Neural-network predictions for possibly hypothetical materials (not simulated directly):

ML-r²SCAN gives Mg2Nb7Co8C2Se8 in P42/nmc a plasma energy ħω_p of 1.58 eV.